ML-r²SCAN+U and HSE06 predicts that Ba3NiPtO6 (R-3c) has an ωLO,max of 606 cm^-1.
ML-r²SCAN+U gives cubic potassium hexafluoromanganate(IV) (Fm3̄m) an ωLO,max of 677 cm^-1.
ML-r²SCAN and HSE06 gives AlMoSbO6 (P42nm) an ωLO,max of 810 cm^-1.
ML-r2SCAN gives La3NiSiS7 (P63) an ωLO,max of 560 cm^-1.